Output of a DFT surrogate for real and hypothetical materials (not simulated directly).

* Ta4CoB [C2/m]: ML-r2SCAN meta-GGA B_0 231 GPa
* MoAl2 [Cmcm], (010) surface: ML-RPBE RPBE-calculated hydrogen adsorption energy ΔE_H* -0.10 eV
* CaSn2Sb2(110) surface [No. 127]: ML-r2SCAN+rVV10 E_vac − E_F 3.94 eV
* CaLaO2 [No. 141]: ML-r2SCAN meta-GGA predicted band gap 0.00 eV